Machine-learning estimates, not calculations

[ML-estimated HSE06] polar orthorhombic HfO2, nearest-neighbor pair of a carbon atom at an interstitial site and silicon on the hafnium site (remark: shallow levels aren't counted): location of ε(+2/0) above the valence band edge = 3.43 eV